None of the values below was calculated or measured; each is a machine-learned estimate of what the named method would yield. Some random noise has been added.

Using ML-predicted r2SCAN+rVV10, we find that the work of separation (relaxed, with the impurity staying on whichever surface gives the lower energy) for Mo(110) on Co-ended FeSi-type CoSi(111) with C at a dose of 4.0e14 cm^-2 where the two meet (remark: this method has passed no lab check, and failed one on pairs that react) is 4.1 J/m².
The ML-predicted HSE06 value of the neutral complex binding energy for H at a site normally held by O as a nearest neighbour of F substituting for O in Cu2O (Pn-3m) is about 1.4 eV.
Checked the ML-predicted r2SCAN+rVV10 work of separation (relaxed, with the impurity staying on whichever surface gives the lower energy) for the Pt(111)/Ni2B(101) (CuAl2 structure) interface with H at 10.5 atoms per nm² (remark: this method has passed no lab check, and failed one on pairs that react) and got 3.2 J/m².
Using ML-predicted HSE06, we find that the pairwise binding energy for the Re_Ca substitutional defect with Mn occupying one Ca site as its nearest neighbour in CaF2 (Fm-3m) (remark: all defects neutral) is 1.1 eV.
Density functional theory with ML-predicted HSE06 puts the attachment energy (one extra neutral interstitial joining a neutral cluster, positive if bound) for an extra N atom between lattice sites attached to a vacant site bordered by two Sn in substitutional positions in Si (Fd-3m) at 3.42 eV.
With ML-predicted r2SCAN, the interfacial work of separation for In(101) on rock salt-type LiF(001) with Cl at a dose of 1.8e14 cm^-2 between them (remark: not checked against measurements) is 0.2 J/m².
In ML-predicted HSE06, the interstitial trapping energy associated with a single Pt interstitial attached to a cluster of three C substituted next to a vacancy in Ge (Fd-3m) (remark: all defects neutral) is 3.32 eV.
For the neutral-pair binding energy (positive when the pair is more stable than its separate neutral parts) of the F_i defect with the Pt interstitial as its nearest neighbour in SnO2 (P42/mnm), ML-predicted HSE06 yields about 3.1 eV.
